Properties predicted by machine learning for possibly hypothetical materials.

Crystal	Symmetry	Case	Functional	Remark	Result
Y4AlGeO8N	P21/c	-	ML-DFT-r2SCAN	-	estimated Eg 3.95 eV
As21Sb29Se50 glass (at.%)	-	-	ML-r2SCAN+D3	a learned potential made the glass	formation energy per atom -0.09 eV atom⁻¹
Sr0.5Ca0.5Hf0.25Sn0.75O3–SrZrO3 heterointerface on a (001) SrTiO3 substrate	-	-	an ML model of a dielectric-dependent hybrid + SOC	this method failed a lab check	conduction-band edge of SrZrO3 above that of Sr0.5Ca0.5Hf0.25Sn0.75O3 0.44 eV
Er2Ru2S7	No. 227	at 300 K	ML-DFT-r2SCAN	-	κL (isotopically pure) 2.59 W m-1 K-1
Ti5Si4(001) grown on GaAs(110)	-	-	ML-r2SCAN+rVV10	this method failed a lab check	work of separation W_sep 1.93 J/m2
Zr2In2SnSb2WO15	P321	neutral O vacancy, O-rich	ML-DFT-r2SCAN	-	E_f 3.73 eV
amorphous SiO2/HfO2 with an oxide layer of 75% Zr and 25% Nd	-	-	ML-DFT-r2SCAN	a learned potential made the glass; this method failed a lab check; the HfO2 is largely crystalline	threshold voltage shift -0.225 V
Sr2ZrO4	P42/ncm	La on Sr's site, in the growth that favours it most	ML-r2SCAN with HSE06 band edges	further charges may be stable	midgap formation energy -1.53 eV
Rb2LiInF6	No. 225	-	ML-DFT-r2SCAN	-	effective hole mass 5.3 m_0
Ta4FeGa	No. 156	(0001) slab	ML-DFT-r2SCAN	-	surface energy 2.49 J/m2
V8CrMn2	No. 12	(20-1) slab	ML-DFT-r2SCAN	-	surface energy 2.66 J/m2
Y0.68Ta0.32O1.61N0.14 glass	-	-	ML-r2SCAN with HSE06's shift	a learned potential made the glass; this method failed a lab check	estimated Tauc-plot optical bandgap 4.37 eV